the Si0.21875Ge0.78125/ZnSe heterojunction, coherently strained to (110)-oriented Ge was studied in ML-HSE06 + SOC (remark: this method failed a lab check), where its hole barrier from the first layer into the second equals 1.44 eV.

In0.375Ga0.625As/In0.625Ga0.375P on Sn(110) was studied in ML-HSE06 + SOC (remark: this method failed a lab check), where its hole barrier from the first layer into the second equals 0.31 eV.

the InAs/Hg0.25Cd0.75S0.4375Se0.5625 heterojunction, coherently strained to (001)-oriented GaSb was studied in ML-HSE06 + SOC (remark: this method failed a lab check), where its hole barrier from the first layer into the second equals 0.70 eV.

Within ML-HSE06 + SOC, the Al0.875Ga0.125As0.25P0.6875Sb0.0625/Al0.125Ga0.875As heterojunction, coherently strained to (001)-oriented Si0.3125Ge0.6875 (remark: this method failed a lab check) is found to have a hole barrier from the first layer into the second of -0.54 eV.

the Zn0.4375Mg0.5625Se/CdS0.125Se0.875 heterojunction, coherently strained to (001)-oriented MgS0.3125Te0.6875 was studied in ML-HSE06 + SOC (remark: this method failed a lab check), where its hole barrier from the first layer into the second equals -0.20 eV.

Within ML-HSE06 + SOC, the MgS0.9375Se0.0625/Zn0.4375Cd0.5625S heterojunction, coherently strained to (110)-oriented GaAs (remark: this method failed a lab check) is found to have a hole barrier from the first layer into the second of -0.81 eV.

Hg0.1875Mg0.8125S/In0.5Al0.5P on GaAs0.75P0.25(001) was studied in ML-HSE06 + SOC (remark: this method failed a lab check), where its hole barrier from the first layer into the second equals -1.21 eV.

In0.25Ga0.75As0.4375P0.5625/GaAs0.75P0.25 on GaAs(001) was studied in ML-HSE06 + SOC (remark: this method failed a lab check), where its hole barrier from the first layer into the second equals -0.14 eV.

Within ML-HSE06 + SOC, the In0.4375Ga0.5625As/GaAs0.8125Sb0.1875 heterojunction, coherently strained to (001)-oriented GaAs (remark: this method failed a lab check) is found to have a hole barrier from the first layer into the second of -0.13 eV.

the MgS/Cd0.5625Mg0.4375S0.9375Te0.0625 heterojunction, coherently strained to (001)-oriented InP was studied in ML-HSE06 + SOC (remark: this method failed a lab check), where its hole barrier from the first layer into the second equals -0.86 eV.

the AlAs/In0.125Ga0.875Sb heterojunction, coherently strained to (001)-oriented GaSb was studied in ML-HSE06 + SOC (remark: this method failed a lab check), where its hole barrier from the first layer into the second equals -0.89 eV.

Within ML-HSE06 + SOC, the In0.0625Ga0.9375Sb/In0.25Al0.75As0.1875Sb0.8125 heterojunction, coherently strained to (001)-oriented InP (remark: this method failed a lab check) is found to have a hole barrier from the first layer into the second of 0.43 eV.

Within ML-HSE06 + SOC, the GaP/In0.0625Al0.9375P heterojunction, coherently strained to (110)-oriented GaP (remark: this method failed a lab check) is found to have a hole barrier from the first layer into the second of 0.48 eV.

the Hg0.5Mg0.5S/AlAs heterojunction, coherently strained to (001)-oriented GaAs was studied in ML-HSE06 + SOC (remark: this method failed a lab check), where its hole barrier from the first layer into the second equals -0.91 eV.

Si0.46875Ge0.46875Sn0.0625/Si0.875Ge0.125 on Ge(110) was studied in ML-HSE06 + SOC (remark: this method failed a lab check), where its hole barrier from the first layer into the second equals 0.23 eV.

Within ML-HSE06 + SOC, In0.5625Al0.1875Ga0.25As/AlAs0.3125Sb0.6875 on InP(001) (remark: this method failed a lab check) is found to have a hole barrier from the first layer into the second of -0.30 eV.